compound	space group	functional	static dielectric constant ε$_0$
Bi$_2$Te$_3$	Pnma, #62	ML-HSE06+D3	67